formula  symmetry  theory  hole mass [m_e]
Rb2PtCl6  P222  ML-r2SCAN+rVV10  4.2